At the ML-r²SCAN level, glassy GeO₂-SiO₂ (29 mol% SiO₂, balance GeO₂) (remark: a learned potential made the glass) shows a static dielectric constant of 5.00.
At the ML-r²SCAN level, glassy Si₀.₈₅Ti₀.₁₅O₀.₉₂N₀.₇₂ (remark: a learned potential made the glass) shows a static dielectric constant of 7.7.
According to ML-r²SCAN, glassy Si₀.₀₆B₀.₆₂C₀.₁₁H₀.₂₁ (mass density 1.457 g cm⁻³) (remark: a learned potential made the glass) has a static dielectric constant of 8.0.
At the ML-r²SCAN level, amorphous Ti34Al32Zr25Si9 oxide (remark: a learned potential made the glass) shows a static dielectric constant of 16.8.